## Zn₂V₂O₇ (021)/CdP₂ (100) heterojunction
ML-r2SCAN+rVV10 with HSE06 band edges results
valence offset (film less substrate): -2.69 eV